Output of a DFT surrogate for possibly hypothetical materials:

formula; functional; remark; EWF [eV]
crystalline Ti₃Tl/amorphous Al₂O₃, with 4.5 interfacial O atoms per nm²; ML-DFT-r2SCAN; "a learned potential made the glass; this method failed a lab check"; 3.81
crystalline Zn₃TiC₄/amorphous HfO₂, with 2 interfacial O atoms per nm²; ML-DFT-r2SCAN; "a learned potential made the glass; this method failed a lab check"; 3.79
crystalline Tc₃MoC₄/amorphous HfO₂; ML-DFT-r2SCAN; "a learned potential made the glass; this method failed a lab check"; 4.35
Ir₃Be/amorphous SiO₂; ML-DFT-r2SCAN; "a learned potential made the glass; this method failed a lab check"; 4.70
Sr₃Mn/amorphous HfO₂, with 2 interfacial O atoms per nm²; ML-DFT-r2SCAN; "a learned potential made the glass; this method failed a lab check"; 3.29
Co3Y on amorphous SiO2; ML-DFT-r2SCAN; "a learned potential made the glass; this method failed a lab check"; 3.31
crystalline Ni₃Ti/amorphous HfSiO₄; ML-DFT-r2SCAN; "a learned potential made the glass; this method failed a lab check"; 4.36
TiSi on amorphous HfO2; ML-DFT-r2SCAN; "a learned potential made the glass; this method failed a lab check"; 3.72